Estimates, from a fitted model

# ML-estimated C_11 [GPa]; ML-estimated CTE [10⁻⁶/K]
ZrGe 222 10
ordered K$_{1.5}$Li$_{0.5}$CrO$_4$ 52 33
Ba$_{0.9}$Sn$_{0.1}$ 16.7 22
Al$_{0.95}$S$_{0.05}$Co 281 11
Ti$_{0.72}$V$_{0.28}$ 143 9
CuGeSe$_2$ 85 10
Rb$_2$SeBr$_6$ 22.1 41
Ca$_{0.8}$Sr$_{0.2}$MgC$_2$O$_6$ 206 14
Re$_3$P$_7$ 364 6.0
Sc$_{0.63}$Mo$_{0.37}$ 144 9
LiBrO$_3$ 67 43
Zr$_{0.25}$La$_{0.75}$ 50 8
ZrSe 179 10
Cu$_{0.1}$Co$_{0.9}$ 279 13
Pt$_{0.08}$Re$_{0.92}$ 605 5.9
Zr$_{0.92}$Sc$_{0.08}$O$_{1.9615}$ 368 8
Ta$_{0.69}$W$_{0.31}$ [Im$\bar{3}$m] 327 6.3
C(WO$_4$)$_2$ 165 9
LaSi$_4$Sb$_{12}$ 95 12
ordered Cs$_{0.5}$Rb$_{0.5}$Cl 36.9 42
ZnMn2 148 17
Zr(WS$_4$)$_2$ 54 6.2
Ca$_{2.99}$Mg$_{0.01}$Fe$_{1.9}$Al$_{0.1}$Si$_3$Se$_{12}$ [Ia$\bar{3}$d] 68 12